Task: estimate the ML-r²SCAN+rVV10 result for Ga4SbN3 (space group P-43m).
Answer: lattice vibrational free energy at 1000 K -259 meV/atom

Q: What does ML-r²SCAN give for MoCr2 (space group Fd-3m)?
A: The lattice vibrational free energy at 1000 K is -320 meV/atom.

Task: estimate the ML-r²SCAN result for Ba2AgCuO4 (space group P4/mmm).
Answer: lattice vibrational free energy at 1000 K -339 meV/atom

Q: What does ML-r²SCAN+U give for CuMg2F6 (space group P42/mnm)?
A: The lattice vibrational free energy at 1000 K is -240 meV/atom.

Q: What does ML-r²SCAN give for HfMg3Tl2B2Se6O3 (space group Pnnm)?
A: The lattice vibrational free energy at 1000 K is -363 meV/atom.

Q: What does ML-r²SCAN give for RaSO4 (space group Pnma)?
A: The lattice vibrational free energy at 1000 K is -237 meV/atom.

Q: What does ML-r²SCAN give for Fe(BrO3)3 (space group P63)?
A: The lattice vibrational free energy at 1000 K is -245 meV/atom.

Task: estimate the ML-r²SCAN+rVV10 result for Ca3SnGe2Se4S2 (space group C2/c).
Answer: lattice vibrational free energy at 1000 K -436 meV/atom

Q: What does ML-r²SCAN+U give for Mg2RhNbO6 (space group R3)?
A: The lattice vibrational free energy at 1000 K is -175 meV/atom.

Q: What does ML-r²SCAN give for Ba4Pu2O9 (space group P321)?
A: The lattice vibrational free energy at 1000 K is -333 meV/atom.

Task: estimate the ML-r²SCAN+U result for CaCuNi(PO4)2 (space group P-1).
Answer: lattice vibrational free energy at 1000 K -166 meV/atom

Task: estimate the ML-r²SCAN result for HfCuGe2 (space group P4/nmm).
Answer: lattice vibrational free energy at 1000 K -403 meV/atom